largely disordered AgAl on top of a-Al$_{2}$O$_{3}$ / ML-r²SCAN (remark: a learned potential made the glass; this method failed a lab check) / effective work function 3.74 eV
crystalline Mo3Pd on amorphous ZrO2 with 4.5 O/nm² between them / ML-r²SCAN (remark: a learned potential made the glass; this method failed a lab check) / effective work function 4.38 eV